Machine-learning estimates, not calculations

Cu (111) deposited on Ta2C (01−11) by estimated r2SCAN+rVV10 (remark: this method has passed no lab check, and failed one on pairs that react) -> work of separation W_sep 3.34 J/m²
Al3Sc(111) on BaO(110) (rock salt structure) by estimated r2SCAN+rVV10 (remark: this method failed a lab check: a work of adhesion's change between two substrates) -> work of separation W_sep 1.32 J/m²
R3m BaTiO3 (11-20)/P-4m2 AlGaAs2 (112) [zincblende (110)] interface by estimated r2SCAN+rVV10 -> work of separation W_sep 1.41 J/m²
P63/mmc NiSb (10-10)/Fd-3m YRh2 (110) interface by estimated r2SCAN+rVV10 -> work of separation W_sep 2.83 J/m²
P63/mmc Dy(0001) on Pa-3 PtAs2(100) by estimated r2SCAN+rVV10 (remark: this method failed a lab check: work of separation) -> work of separation W_sep 3.28 J/m²
Cmc21 Cs2S3(010) on P-43m Cu3VS4(110) by estimated r2SCAN+rVV10 -> work of separation W_sep 0.6 J/m²
P21/c Ca3WO6 (001)/Pm-3m Na3OCl (100) interface by estimated r2SCAN+rVV10 -> work of separation W_sep 1.15 J/m²
P-6m2 WC(10-10) on C2/m TaSb2(10-1) by estimated r2SCAN+rVV10 -> work of separation W_sep 1.83 J/m²
Pm-3m ScPt (110)/Pa-3 CuS2 (110) interface by estimated r2SCAN+rVV10 -> work of separation W_sep 3.01 J/m²
Fm-3m VN (100)/Fdd2 Sr3P4 (100) interface by estimated r2SCAN+rVV10 (remark: this method failed a lab check: work of separation) -> work of separation W_sep 0.83 J/m²
Pnma ThS2 (100)/P63/mmc SrAgP (10-10) interface by estimated r2SCAN+rVV10 -> work of separation W_sep 1.23 J/m²
Fm-3m ScSb(100) on Im-3m Ir3Ge7(100) by estimated r2SCAN+rVV10 -> work of separation W_sep 1.31 J/m²
P63/mmc Cd (0001)/P63/mmc Tb (0001) interface by estimated r2SCAN+rVV10 -> work of separation W_sep 1.95 J/m²
Pmc21 AlInN2 (010) [wurtzite (10-10)]/R-3 CrBr3 (0001) interface by estimated r2SCAN+rVV10 -> work of separation W_sep 0.4 J/m²
Im-3m Na(100) on P-4m2 CdZnTe2(001) [zincblende (100)] by estimated r2SCAN+rVV10 (remark: this method failed a lab check: work of separation) -> work of separation W_sep 0.83 J/m²
P-3m1 Ag2F (01-11)/R-3m B6As (10-11) interface by estimated r2SCAN+rVV10 (remark: this method failed a lab check: work of separation) -> work of separation W_sep 2.1 J/m²
P3121 Se(10-10) on I4/mcm BaTe2(112) by estimated r2SCAN+rVV10 -> work of separation W_sep 0.41 J/m²
R-3m Ba3P2O8 (0001)/Pnna BiTaO4 (010) interface by estimated r2SCAN+rVV10 -> work of separation W_sep 0.72 J/m²
Fm-3m Co2MnGe (111)/R-3m RbNdO2 (10-14) interface by estimated r2SCAN+rVV10 (remark: this method failed a lab check: work of separation) -> work of separation W_sep 1.46 J/m²
Fm-3m VN (100)/P63/mmc ZrNi3 (10-10) interface by estimated r2SCAN+rVV10 -> work of separation W_sep 2.73 J/m²
Pm-3m Ti3AlN (110)/I-42d AgAlSe2 (101) interface by estimated r2SCAN+rVV10 (remark: this method failed a lab check: work of separation) -> work of separation W_sep 2.66 J/m²
Fm-3m Ca (111)/F-43m AlAs (100) interface by estimated r2SCAN+rVV10 (remark: this method failed a lab check: work of separation) -> work of separation W_sep 1.88 J/m²
I4/mcm Hf2Si(101) on P-6m2 MoC(10-10) by estimated r2SCAN+rVV10 -> work of separation W_sep 4.19 J/m²
P63/mmc Ti2AlN(0001) on Pm-3m NiAl(111) by estimated r2SCAN+rVV10 -> work of separation W_sep 4.5 J/m²